# Approximate values from a learned model for materials that may not exist

CaZnSeS [P3m1], Mn on Ca's site / ML-DFT-HSE06 (remark: further charges may be stable) / (1+/0) CTL above the VBM 0.15 eV